A fitted model's guesses for real and hypothetical materials (not first-principles results):

Calculations on Al–B–C glass (41 at.% Al, 14 at.% B and 45 at.% C) with ML-DFT (r2SCAN) (remark: a learned potential made the glass) yield a mean coordination of 7.1.
Calculations on Sn–Se glass (34 at.% Sn and 66 at.% Se) with ML-r2SCAN+rVV10 (remark: a learned potential made the glass) yield a mean coordination of 3.0.
Calculations on Ge–As–Te glass (39 at.% Ge, 36 at.% As and 25 at.% Te) with ML-r2SCAN+rVV10 (remark: a learned potential made the glass) yield a mean coordination of 3.2.
With ML-r2SCAN+rVV10, we obtain for P–N–S glass (60 at.% P, 28 at.% N and 12 at.% S, 2.542 g/cm3) (remark: a learned potential made the glass; the potential biases the coordination) a mean coordination of 3.3.